Surrogate-model predictions

Q: What does ML-HSE06 give for C migration by the interstitial mechanism in SnO2 (space group P42/mnm) (rutile, charge -2)?
A: The migration barrier is 1.6 eV.

Q: What does ML-estimated r²SCAN give for Caᵢ diffusion in rhombohedral lithium tantalate (doubly positive)?
A: The migration barrier is 1.75 eV.

Task: estimate the surrogate r²SCAN result for Moᵢ diffusion in ordered zincblende GaInAs₂ (singly positive).
Answer: migration barrier 0.68 eV

Q: What does ML-estimated r²SCAN give for vacancy-mediated Zn diffusion on the N sublattice in rocksalt zirconium nitride?
A: The migration barrier is 3.76 eV.